Estimates, from a fitted model

For each compound: ML-estimated band gap [eV]; ML-estimated bulk modulus [GPa]; ML-estimated high-frequency dielectric constant
AgAlSe$_4$Zn$_2$: 2.37, 61, 5.8
Zn$_{0.04}$Mn$_{1.96}$CrO$_4$: 2.40, 172, 4.74
AgNdS$_4$Sn: 1.67, 63, 7.2
LiBr0.4I0.6 [P63mc]: 5.81, 17.6, 3.05
Cu$_4$S$_7$Sr$_2$Y$_2$: 2.42, 65, 6.3
Br$_3$CuRb: 1.73, 15.2, 3.88
CaS$_7$Sr$_6$: 4.12, 57, 4.37
Ga$_2$Se$_{2.97}$Te$_{0.03}$ [P6$_1$]: 2.27, 43.5, 6.6
BBr$_{2.98}$Cl$_{0.02}$ [P6$_3$/m]: 4.66, 6.5, 3.28
Sn$_2$SbS$_{1.6}$Se$_{0.4}$I$_3$: 1.55, 20.4, 8.7
AsCsO$_4$Pb: 3.93, 28.0, 3.35
Sn$_{0.9}$Mo$_{0.1}$S$_2$: 1.75, 31.1, 7.5
H$_8$I$_2$O$_4$Sr: 4.54, 19.5, 2.87
Rb2LaAgBr6: 3.96, 18.7, 3.21
CdNa$_2$Se$_6$Si$_2$: 2.69, 25.3, 4.96
Ba2As0.75Sb1.25S5: 1.85, 31.1, 6.1
Rb$_2$Ni$_3$Se$_{3.97}$S$_{0.03}$: 0.92, 24.3, 6.2
NbGeSe5Br3: 1.45, 16.6, 6.3
Ag$_2$CdSnTe$_{3.75}$S$_{0.25}$: 0.74, 38.9, 9.8
LiSn3Te3BO5: 1.65, 31.5, 5.7
AgBiBr$_6$Rb$_2$: 2.10, 23.4, 4.64
Bi$_2$OSe$_2$: 0.64, 62, 19.9
Li2Cu2O3 [I41/amd]: 1.68, 90, 4.85
K$_2$Au$_{0.9}$Eu$_{0.1}$Bi: 0.80, 17.2, 8.7